V2Cd3O8 (space group No. 26) by ML-r²SCAN → formation energy -2.04 eV per atom
Ba3Zr4MoAs7 (space group R-3) by ML-r2SCAN+rVV10 → formation energy -1.18 eV per atom
Pt2Pd7Sr3 (space group No. 166) by ML-r²SCAN → formation energy -0.57 eV per atom
Pt9Sr3Ba2P7 (space group No. 123) by ML-r²SCAN → formation energy -1.04 eV per atom
Pd3Zr3Li10Se16 (space group No. 166) by ML-r2SCAN+rVV10 → formation energy -1.18 eV per atom
Hg3InScS6 (space group No. 58) by ML-r²SCAN → formation energy -0.76 eV per atom
Rh3Sn3Tb15Br24F2 (space group No. 10) by ML-r2SCAN+rVV10 → formation energy -1.96 eV per atom
In2CaCl4 (space group No. 36) by ML-r²SCAN → formation energy -1.72 eV per atom
MgSr2Ge2Si4O14 (space group No. 2) by ML-r2SCAN+U → formation energy -2.89 eV per atom
Ge2S5 (space group R-3m) by ML-r²SCAN → formation energy -0.13 eV per atom
Fe2CaH11 (space group No. 72) by ML-r²SCAN → formation energy -0.13 eV per atom
Zr3Si3Mo2As2P2 (space group No. 44) by ML-r²SCAN → formation energy -0.81 eV per atom